{"formula": "Nd(HCO2)3", "sg": "R3m", "xc": "ML-r²SCAN", "electron effective mass along c [mₑ]": 1.5}